Approximate values: calculated results with some random noise added.

Method: approximate hybrid DFT (HSE06); property: complex binding energy (neutral pair from neutral constituents, energy released on pairing); structure: a defect pair of Mg substituting for Hf and Sn substituting for Hf (MgHf–SnHf) in monoclinic hafnia; value: about 0.48 eV.
For Ge on Ga's site next to Zn on Ga's site in beta-Ga2O3 (C2/m), we find the approximate hybrid DFT (HSE06) complex binding energy (neutral pair from neutral constituents, energy released on pairing) to be about 3.5 eV.
If approximate hybrid DFT (HSE06) is used for a defect pair of Sc substituting for Al and Si substituting for Al (ScAl–SiAl) in wurtzite aluminum nitride (P63mc), the resulting complex binding energy (neutral pair from neutral constituents, energy released on pairing) is -0.03 eV.
What does approximate hybrid DFT (HSE06) give for the complex binding energy (neutral pair from neutral constituents, energy released on pairing) of a defect pair of Si substituting for B and Si substituting for B (SiB–SiB) in zinc-blende boron arsenide? 0.2 eV.
According to approximate hybrid DFT (HSE06), the complex binding energy (neutral pair from neutral constituents, energy released on pairing) for a defect pair of C substituting for Si and Sn substituting for Ge (CSi–SnGe) in zinc-blende Si0.5Ge0.5 (an ordered alloy) (remark: C_Si–Sn_Ge(0) can rearrange into a lower defect; C_Si(0) can rearrange into a lower defect; Sn_Ge(0) can rearrange into a lower defect) equals 0.12 eV.
The approximate hybrid DFT (HSE06) value of the complex binding energy (neutral pair from neutral constituents, energy released on pairing) for a defect pair of Al substituting for Si and C substituting for N (AlSi–CN) in beta-silicon nitride (P63/m) is 0.3 eV.
With the approximate hybrid DFT (HSE06) functional, the complex binding energy (neutral pair from neutral constituents, energy released on pairing) for a defect pair of Be substituting for In and Be substituting for In (BeIn–BeIn) in ZB indium(III) phosphide (remark: the host may rearrange around Be_In–Be_In(0)) works out to 0.07 eV.
